- CoRhS3 in R-3, at 300 K: ML-r2SCAN+rVV10 isotopically pure lattice thermal conductivity 23.1 W/(m K)